ML-r²SCAN gives triclinic Ir24Ge2O3 in P-1 a mean sound speed of 2.90 km/s. ML-r²SCAN predicts that rhombohedral Cu3TeS3F in R3m (at 300 K) has a lattice thermal conductivity (c) of 1.30 W/(m K). ML-r²SCAN gives tetragonal MgAu2O4 in I41/a a vibrational free energy (1000 K) of -234 meV/atom. ML-r²SCAN+rVV10 shifted to the HSE06 gap gives monoclinic CsNaCdCl4 in P21/m a direct absorption at 589 nm of 0.0 per μm. ML-r²SCAN predicts that hexagonal Te5Sr in P6122 has a Debye temperature of 144 K. ML-r²SCAN+U predicts that RbPb2CrF8 in P2/m has a hole mass (along c) of 6.0 m_e. ML-r²SCAN+rVV10 gives an Im-3m W(110)/Cmmm Nb5B6(010) stack a contact potential of 0.76 eV. ML-r²SCAN gives LaPd3 in C2/m a volume of 19.0 Å³/atom.